In0.25Ga0.75As/AlAs0.6875P0.3125 on InP(110) by ML-HSE06 with spin–orbit coupling (remark: this method failed a lab check) => VBO (In0.25Ga0.75As relative to AlAs0.6875P0.3125) 0.54 eV
orthorhombic MgGeN2 (Pna2_1, No. 33), (100)-oriented surface by an ML model of the study of adsorption in HSE06+D4 (starting from r2SCAN's structures) => E_ads(O) from HSE06+D4 1.53 eV
rhombohedral Ba2Ga2Te4Pd11 (R3, No. 146), (10-11)-oriented surface by ML-DFT-PBEsol => work function φ 3.82 eV
triclinic Sc2MnGe2Se3S3 (P1, No. 1) by ML-DFT-r2SCAN => hole eff. mass 0.86 m₀